Surrogate-model predictions.

Fe3Zn [Cmmm] by ML-r²SCAN => optical dielectric constant (imaginary part, 633 nm) 18
Al2Ca5Sr2 [Cmce, orthorhombic] by ML-r²SCAN => optical dielectric constant (imaginary part, 633 nm) 7
Hf2SiGe [P21/m] by ML-r²SCAN => optical dielectric constant (imaginary part, 633 nm) 19
In5NiZn [P4/mmm, tetragonal] by ML-r²SCAN => optical dielectric constant (imaginary part, 633 nm) 23
GaFeLa [C2/m, monoclinic] by ML-r²SCAN => optical dielectric constant (imaginary part, 633 nm) 20
Au2Cu5 [R-3m, rhombohedral] by ML-r²SCAN => optical dielectric constant (imaginary part, 633 nm) 8
Ir2NbZrSr [I-4m2, tetragonal] by ML-r²SCAN => optical dielectric constant (imaginary part, 633 nm) 13
Ca3Ni2Si7 [Cmmm] by ML-r²SCAN => optical dielectric constant (imaginary part, 633 nm) 17
InSrS [Cmcm, orthorhombic] by ML-r2SCAN+rVV10 => optical dielectric constant (imaginary part, 633 nm) 5
SrIrInSn [R3m] by ML-r²SCAN => optical dielectric constant (imaginary part, 633 nm) 13
Pd13Bi8GaMg3 [P1, triclinic] by ML-r²SCAN => optical dielectric constant (imaginary part, 633 nm) 21
Ca4PtAg3 [P4/mmm] by ML-r²SCAN => optical dielectric constant (imaginary part, 633 nm) 9
Zn5Ir6Nb [Cmmm, orthorhombic] by ML-r²SCAN => optical dielectric constant (imaginary part, 633 nm) 18
Pt2Ag2Fe3Ca [P1, triclinic] by ML-r²SCAN => optical dielectric constant (imaginary part, 633 nm) 17
Sc5SrSe6 [P6_3/mmc, hexagonal] by ML-r2SCAN+rVV10 => optical dielectric constant (imaginary part, 633 nm) 3
Mg14CdBi [P-6m2] by ML-r²SCAN => optical dielectric constant (imaginary part, 633 nm) 17
Ca2SiBi [R-3m, rhombohedral] by ML-r²SCAN => optical dielectric constant (imaginary part, 633 nm) 8
Zn6Sb2N [Fm-3m, cubic] by ML-r²SCAN => optical dielectric constant (imaginary part, 633 nm) 25
AuPtCa [Imma, orthorhombic] by ML-r²SCAN => optical dielectric constant (imaginary part, 633 nm) 18
FeCr2C2 [Cmcm, orthorhombic] by ML-r²SCAN => optical dielectric constant (imaginary part, 633 nm) 26
CuNiSb [Cmce, orthorhombic] by ML-r²SCAN => optical dielectric constant (imaginary part, 633 nm) 18
Pd5AgCu14HfBa [Amm2, orthorhombic] by ML-r²SCAN => optical dielectric constant (imaginary part, 633 nm) 18
Ga3Pd4Sr2Ge [P-4m2, tetragonal] by ML-r²SCAN => optical dielectric constant (imaginary part, 633 nm) 12
FeZr2S4 [C2/m, monoclinic] by ML-r²SCAN => optical dielectric constant (imaginary part, 633 nm) 6
BiGaY4 [C2/c, monoclinic] by ML-r²SCAN => optical dielectric constant (imaginary part, 633 nm) 14
In4Au2LaCa [Amm2, orthorhombic] by ML-r²SCAN => optical dielectric constant (imaginary part, 633 nm) 26
Al3Sc2Ca3 [Immm, orthorhombic] by ML-r²SCAN => optical dielectric constant (imaginary part, 633 nm) 18
Fe2Ga4Ge [Cmmm, orthorhombic] by ML-r²SCAN => optical dielectric constant (imaginary part, 633 nm) 25
BaGe3 [R-3m] by ML-r²SCAN => optical dielectric constant (imaginary part, 633 nm) 17
Pt2SbBi [P2_1/m, monoclinic] by ML-r²SCAN => optical dielectric constant (imaginary part, 633 nm) 20
Sr2Zr8MnGeAs3Ir4 [Fm-3m, cubic] by ML-r²SCAN => optical dielectric constant (imaginary part, 633 nm) 15
Hf3Ga4Fe2Sn5Pd6 [P63/mmc] by ML-r²SCAN => optical dielectric constant (imaginary part, 633 nm) 24